Output of a DFT surrogate (not first-principles results)

crystal	space group	theory	shear modulus [GPa]
CuMgTe₂Se₂O₁₀	P-1	ML-r2SCAN+U+rVV10	25.8